Properties predicted by machine learning.

[ML-r2SCAN+rVV10] LuBiO3 (space group R3c): hole effective mass = 3.8 m_e
[ML-r2SCAN+U] Li4Cr2Si3O10 (space group C2/c): hole effective mass = 17.4 m_e
[ML-DFT (r2SCAN)] C₁₀H₆Cl₄CuF₂N₂ (space group P-1): hole effective mass = 15.7 m_e
[ML-r2SCAN+U] V₂Bi₅O₁₂ (space group C2): hole effective mass = 8.7 m_e
[ML-r2SCAN+U] FePaHf2O8 (space group P21/c): hole effective mass = 3.3 m_e
[ML-r2SCAN+rVV10] C12H18N2O4 (space group P21): hole effective mass = 7.7 m_e
[ML-r2SCAN+U] Mn₃SiGe₂F₁₈ (space group Pna2₁): hole effective mass = 28.7 m_e
[ML-DFT (r2SCAN)] TaSrO₂N (space group I4cm): hole effective mass = 0.74 m_e
[ML-r2SCAN+rVV10] C₁₃H₁₂N₂O₂ (space group P-1): hole effective mass = 8.3 m_e
[ML-r2SCAN+rVV10] CdSr₂Se₃ (space group Pnma): hole effective mass = 1.07 m_e
[ML-r2SCAN+rVV10] ScSBr (space group P2₁/c): hole effective mass = 0.94 m_e
[ML-DFT (r2SCAN)] Mn₃SnSb₂As₂Pb₈O₂₆ (space group C222): hole effective mass = 3.03 m_e
[ML-r2SCAN+rVV10] Ba3Th3Bi4Sb2 (space group C2/c): hole effective mass = 0.78 m_e
[ML-r2SCAN+U] Co9Cl2OF15 (space group P-1): hole effective mass = 16.8 m_e
[ML-r2SCAN+rVV10] AgRbCsAs (space group P2₁/m): hole effective mass = 2.80 m_e
[ML-DFT (r2SCAN)] CuCdMg₁₂BS₁₆ (space group P-1): hole effective mass = 3.12 m_e
[ML-r2SCAN+U+rVV10] InUKI₂Br₄ (space group R3): hole effective mass = 2.28 m_e
[ML-r2SCAN+U] TiCoAl₂O₆ (space group Fm-3m): hole effective mass = 4.9 m_e
[ML-r2SCAN+rVV10, averaged at 300 K] MoNb₂S₈ (space group P1): ⟨mh*⟩ = 2.22 m_e
[ML-DFT (r2SCAN)] Sb₂As₄O₁₅ (space group C2/m): hole effective mass = 6.9 m_e
[ML-r2SCAN+rVV10] Cs2NaInCl6 (space group Fm-3m): hole effective mass = 2.48 m_e
[ML-r2SCAN+rVV10] FrBiGeS4 (space group P21/c): hole effective mass = 2.32 m_e
[ML-r2SCAN+rVV10] NbFr₂OCl₅ (space group P31c): hole effective mass = 4.5 m_e
[ML-DFT (r2SCAN)] PuLi₅O₆ (space group C2/m): hole effective mass = 2.60 m_e
[ML-DFT (r2SCAN)] Dy₄Ra₃O₉ (space group R3): hole effective mass = 3.6 m_e
[ML-DFT (r2SCAN)] Pb₂TlAs₃O₁₀ (space group P4/mmm): hole effective mass = 1.88 m_e
[ML-r2SCAN+rVV10] K₃HgN₅O₁₁ (space group Pnma): hole effective mass = 5.1 m_e
[ML-r2SCAN+U+rVV10] MnFrKBr₄ (space group P2₁/m): hole effective mass = 2.14 m_e
[ML-DFT (r2SCAN)] BaNb2MoO6 (space group Cmcm): hole effective mass = 1.20 m_e
[ML-r2SCAN+rVV10] C₂₄H₃₀Cl₂N₆Pd (space group P-1): hole effective mass = 19.5 m_e
[ML-r2SCAN+rVV10] Ca8N5At (space group I-4): hole effective mass = 2.18 m_e
[ML-r2SCAN+U] TiSrLi₂O₄ (space group I-42m): hole effective mass = 2.89 m_e